# Predictions of a model fitted to DFT for materials that may not exist (not first-principles results)

Calculations on the (001) surface of ScNbO4 (I41/a) (from the bulk band edges) with ML-HSE yield an ionisation energy of 8.76 eV. With ML-HSE, we obtain for the (10-14) surface of GaGeTe (R-3m) (from the bulk band edges) an ionisation energy of 4.77 eV. Calculations on the (010) surface of CdSe<sub>2</sub> (Pnnm) (from the bulk band edges) with ML-HSE yield an ionisation energy of 5.31 eV. With ML-HSE, we obtain for the (010) surface of BiMgO(VO<sub>4</sub>) (P-1) (from the bulk band edges) an ionisation energy of 8.33 eV. Calculations on the (010) surface of Ba<sub>4</sub>As<sub>2</sub>O (Cmce) (from the bulk band edges) with ML-r2SCAN+rVV10 yield an ionisation energy of 3.22 eV. Calculations on the (0001) surface of PdCrPaO<sub>6</sub> (P-31c) (from the bulk band edges) with ML-r²SCAN yield an ionisation energy of 6.47 eV. Calculations on the (001) surface of LiZn<sub>2</sub>InSe<sub>4</sub> (I-42m) (from the bulk band edges) with ML-r²SCAN yield an ionisation energy of 5.75 eV. With ML-HSE, we obtain for the (10-17) surface of Pb<sub>3</sub>LaRhTi<sub>3</sub>O<sub>12</sub> (R3) (from the bulk band edges) an ionisation energy of 5.76 eV. Calculations on the (110) surface of Li4SiP8 (I41/a) (from the bulk band edges) with ML-HSE yield an ionisation energy of 4.97 eV. Calculations on the (100) surface of LaDyFe<sub>4</sub>O<sub>9</sub> (Pbam) (from the bulk band edges) with ML-HSE (remark: 4f levels left out) yield an ionisation energy of 6.19 eV. With ML-r²SCAN, we obtain for the (11-20) surface of K<sub>2</sub>NaGdF<sub>6</sub> (P6<sub>3</sub>) (from the bulk band edges) an ionisation energy of 7.84 eV. Calculations on the (001) surface of MgTaO<sub>3</sub> (Pbca) (from the bulk band edges) with ML-HSE yield an ionisation energy of 3.87 eV. With ML-HSE, we obtain for the (110) surface of Na<sub>3</sub>POS<sub>3</sub> (Cmc2<sub>1</sub>) (from the bulk band edges) an ionisation energy of 6.16 eV. Calculations on the (110) surface of RbBF<sub>4</sub> (Pnma) (from the bulk band edges) with ML-HSE yield an ionisation energy of 10.55 eV. With ML-r²SCAN, we obtain for the (100) surface of CsSeO<sub>3</sub>F (P2<sub>1</sub>/c) (from the bulk band edges) an ionisation energy of 7.38 eV. Calculations on the (102) surface of PbBe3O4 (I-42m) (from the bulk band edges) with ML-HSE yield an ionisation energy of 5.94 eV. With ML-HSE, we obtain for the (010) surface of Ca2InGaS5 (Cmc21) (from the bulk band edges) an ionisation energy of 7.17 eV. With ML-HSE, we obtain for the (111) surface of Sr<sub>2</sub>ZrO<sub>4</sub> (Pbam) (from the bulk band edges) an ionisation energy of 5.21 eV. Calculations on the (001) surface of RbLaSiS<sub>4</sub> (P2<sub>1</sub>/c) (from the bulk band edges) with ML-HSE yield an ionisation energy of 4.65 eV. Calculations on the (20-1) surface of BaSi(AsO4)2 (C2/m) (from the bulk band edges) with ML-r²SCAN yield an ionisation energy of 8.31 eV. With ML-r2SCAN+rVV10, we obtain for the (112) surface of ordered Mg<sub>0.5</sub>Cd<sub>0.5</sub>Te (P-4m2) (from the bulk band edges) an ionisation energy of 5.84 eV. Calculations on the (001) surface of MgBe<sub>2</sub>(PO<sub>4</sub>)<sub>2</sub> (C2/c) (from the bulk band edges) with ML-HSE yield an ionisation energy of 9.39 eV. Calculations on the (001) surface of Cs2PdS8O26 (P-1) (from the bulk band edges) with ML-r²SCAN yield an ionisation energy of 7.09 eV. Calculations on the (210) surface of SrHgP3Au (F-43m) (from the bulk band edges) with ML-HSE yield an ionisation energy of 4.47 eV.